Output of a DFT surrogate for known or invented materials (not simulated directly).

ML-r2SCAN run on Sc₂Hf₃NbP₆ [C2/m, No. 12] finished: Drude plasma energy ħΩ_p = 3.88 eV
ML-r2SCAN run on LiBa2Cu [P63/mmc] finished: Drude plasma energy ħΩ_p = 2.13 eV